Machine-learning estimates, not calculations

Within ML-HSE06, Be on In's site next to interstitial Fe in c-In2O3 is found to have a binding energy (positive if they attract) (Be_In(-1) + Fe_i(+2) → Be_In–Fe_i(+1)) of 2.02 eV. Within estimated HSE06, Nb on B's site next to interstitial Ni in h-BN (P63/mmc) is found to have a binding energy (positive if they attract) (Nb_B(+2) + Ni_i(+1) → Nb_B–Ni_i(+3)) of -0.94 eV. Li at a Mo site next to Ti at a Mo site in bulk 2H-MoS2 was studied in ML-HSE06, where its binding energy for E_F pinned at the conduction band's bottom equals -1.42 eV. A single Fe atom replacing Ga paired with the Mn-on-Ga substitution at nearest-neighbour distance in wurtzite GaN (P63mc) was studied in estimated HSE06, where its complex binding energy, Fe_Ga(0) + Mn_Ga(+2) → Fe_Ga–Mn_Ga(+2) equals 0.06 eV. Ge occupying one B site next to Ge substituting for B in cubic BAs (F-43m) was studied in ML-HSE06, where its equilibrium binding energy at the valence band's top equals -0.52 eV. Within ML-HSE06, the Ge_Al-Cl_i complex in α-Al2O3 is found to have a binding energy (positive if they attract) (Ge_Al(+1) + Cl_i(+1) → Ge_Al–Cl_i(+2)) of -0.24 eV. Within surrogate HSE06, Mg substituting for Zn and Ga on the Zn sublattice side by side in zinc-blende ZnS is found to have a binding energy of the pair in charge state -1 of 0.07 eV. P occupying one Hf site directly beside W on the Hf sublattice in monoclinic HfO2 was studied in ML-estimated HSE06, where its fixed-charge binding energy (q = -3) equals 0.44 eV. The nearest-neighbour pair of Ag on the Ge sublattice and one S atom in place of a host Ge atom in SiGe, ordered as zinc blende (the real alloy is random) was studied in ML-estimated HSE06, where its binding energy of the pair in charge state 0 equals 1.35 eV. Within ML-estimated HSE06, a nearest-neighbor pair of Ge on the Zr site and Ag replacing a Zr atom in monoclinic ZrO2 is found to have a binding energy for E_F pinned at the conduction band's bottom of -0.62 eV. A complex of a single Cu interstitial and the Si_O substitutional defect at nearest-neighbour separation in wurtzite ZnO was studied in ML-estimated HSE06, where its equilibrium binding energy at the conduction band's bottom equals 0.58 eV. Within surrogate HSE06, a complex of a C atom occupying a N site and interstitial Fe in wurtzite AlN is found to have a pair binding energy (C_N(+1) + Fe_i(+2) → C_N–Fe_i(+3)) of 1.27 eV. Se on Si's site next to interstitial Na in silicon was studied in estimated HSE06, where its binding energy when E_F lies at the valence band's top equals -0.75 eV. Within surrogate HSE06, a complex of substitutional carbon on the oxygen sublattice and phosphorus in place of one oxygen atom in hexagonal La2O3 is found to have a binding energy (positive if they attract) (C_O(+6) + P_O(+2) → C_O–P_O(+8)) of -0.43 eV. The Cu_Mg-Nb_Mg pair in rock-salt MgO was studied in estimated HSE06, where its binding energy (positive if they attract) (Cu_Mg(-1) + Nb_Mg(0) + e⁻ → Cu_Mg–Nb_Mg(-2)) equals 0.38 eV. Within ML-HSE06, the F_i-K_i pair in 4H-SiC is found to have a binding energy when E_F lies at the valence band's top of 0.12 eV. Within ML-predicted HSE06, a nearest-neighbor pair of the silicon vacancy and arsenic at an oxygen site in quartz (SiO2) (P3221) is found to have a complex binding energy for total charge +2 of 9.72 eV. A vacancy of Ga next to interstitial O in β-Ga2O3 was studied in estimated HSE06, where its complex binding energy with E_F at mid-gap equals 1.92 eV. Within ML-estimated HSE06, the nearest-neighbour configuration of one O atom in place of a host P atom and Zr occupying one In site in cubic InP (F-43m) is found to have a charge-conserving binding energy for O_P(0) + Zr_In(+1) + e⁻ → O_P–Zr_In(0) of 0.65 eV. Within ML-predicted HSE06, substitutional As on the Ga sublattice paired with Zr replacing a Ga atom in zinc-blende GaAs is found to have a stabilization energy of the pair in As_Ga(+2) + Zr_Ga(+1) → As_Ga–Zr_Ga(+3) of -0.53 eV. Within surrogate HSE06, the Mg_Ti-W_Ti complex in anatase TiO2 (I41/amd) is found to have a binding energy (positive if they attract) (between neutral defects) of 5.03 eV. Within surrogate HSE06, one N atom in place of a host O atom with one P atom in place of a host Be atom as its nearest neighbour in wurtzite BeO (P63mc) is found to have a binding energy (positive if they attract) (N_O(-1) + P_Be(+3) → N_O–P_Be(+2)) of 4.29 eV. N on O's site next to Re on Ti's site in tetragonal SrTiO3 was studied in estimated HSE06, where its binding energy of the neutral pair equals 1.65 eV. Within ML-predicted HSE06, Mg substituting for Hf next to Si occupying one Zr site in Hf0.5Zr0.5O2 in hafnia's polar orthorhombic form, with Hf and Zr in alternate (001) planes is found to have a pair binding energy at total charge +1 of 1.18 eV.